Predictions of a model fitted to DFT for real and hypothetical materials (not calculations).

crystal, space group, theory, maximum phonon gap [cm⁻¹]
K2Ni5H2O2F14, Pm, ML-DFT (r2SCAN), 2263
Zr4TiC5, I4/mmm, ML-DFT (r2SCAN), 57
Ba6Te3SeS2, C2/m, ML-r2SCAN+rVV10, 3
InSiSe3, Pnma, ML-DFT (r2SCAN), 116